A fitted model's guesses for possibly hypothetical materials (not calculations).

With ML-HSE06 with spin–orbit coupling, we obtain for In0.1875Ga0.8125As0.75P0.25/In0.25Al0.75As0.8125Sb0.1875 on Ge(110) (remark: this method failed a lab check) an electron barrier from the first layer into the second of 0.03 eV.

With ML-r²SCAN+rVV10, we obtain for ML SnSe2 supported on AuAl2(111) a unrelaxed work of separation of 2.40 J/m².

Calculations on amorphous germanium-phosphorus-sulfur (39 at.% Ge, 19 at.% P and 42 at.% S) with ML-r²SCAN (remark: a learned potential made the glass) yield a static dielectric constant of 15.1.

With ML-r²SCAN, we obtain for the B–Ta antisite pair in KTa(BO3)2 (I-42m, #121) (charge: 0) an energy to exchange two nearby atoms of 3.37 eV.

Calculations on In0.625Al0.375Sb/In0.5Al0.5As0.25Sb0.75 on In0.375Al0.625Sb(001) with ML-HSE06 with spin–orbit coupling (remark: this method failed a lab check) yield an electron barrier from the first layer into the second of -0.16 eV.

Calculations on La2PtSi (Amm2, #38) with ML-r²SCAN, quasi-harmonic to first order yield a mean linear thermal expansion at 300 K by r2SCAN of 10.7 10⁻⁶/K.

Calculations on Ag2Cu(SO4)2·2H2O (P21/c, #14) with ML-r²SCAN yield a mean electron mass of 28 electron masses.

Calculations on the interface between Zn(0001) and rock salt-type LiCl(110) with ML-r²SCAN+rVV10 with HSE06 band edges yield an electron barrier of 3.93 eV.

With ML-r²SCAN, we obtain for the AlN(000-1)/FeCo2Al interface an interface energy of 3.26 J/m².

With ML-r²SCAN, we obtain for cobalt-zirconium-titanium glass (71 at.% Co, 15 at.% Zr and 14 at.% Ti) (remark: a learned potential made the glass) a formation energy of -0.06 eV/atom.

Calculations on ML PtSe2 supported on Pd(100) with ML-r²SCAN+rVV10 with HSE06 band edges (remark: this method failed a lab check) yield an electron barrier of 1.12 eV.

With ML-r²SCAN+U, we obtain for a (0001) slab of NiPtO3 (R-3, #148) an ionization potential of 5.63 eV.

Calculations on AgGaSe2 (I-42d, #122) with ML-DD-r²SCANH with spin-orbit coupling yield a predicted band gap of 1.57 eV.

Calculations on FeIr2 (P-3m1, #164) with ML-r²SCAN, quasi-harmonic to first order yield a mean linear thermal expansion at 300 K by r2SCAN of 8.1 10⁻⁶/K.

Calculations on ML arsenene supported on 1T-TaSe2 with ML-r²SCAN+rVV10 yield a unrelaxed work of separation of 0.28 J/m².

With ML-r²SCAN, we obtain for Ga4Mg3Ag2Be3As8 (P3m1) an energy of formation of -0.33 eV per atom.

With ML-HSE06 with spin–orbit coupling, we obtain for AlAs0.75P0.25/AlAs0.5625P0.4375 on GaAs(001) (remark: this method failed a lab check) an electron barrier from the first layer into the second of -0.09 eV.

Calculations on HGaSiS4 (I-4, #82) (at 300 K) with ML-r²SCAN yield an isotopically pure lattice thermal conductivity of 7.8 W/(m K).

With ML-HSE06, we obtain for CaSnO3 (C2/c) a predicted band gap of 3.98 eV.

Calculations on Sc4VZn5 (P4/mmm) with ML-r²SCAN yield a plasma frequency of 2.86 eV.

Calculations on SiV2O5 (Pmmn, #59) with ML-HSE06 yield an electronic permittivity of 3.77.

With ML-HSE06, we obtain for K2AgNbSe4 (Fddd, #70) an electronic permittivity of 4.63.

Calculations on Ni2Ti7 (P-31m, #162) with ML-r²SCAN yield a predicted band gap of 0.00 eV.

With ML-HSE06 with spin–orbit coupling, we obtain for the GaAs0.8125P0.1875–Al0.375Ga0.625As heterointerface (substrate: Si(110)) (remark: this method failed a lab check) a hole barrier from the first layer into the second of 0.12 eV.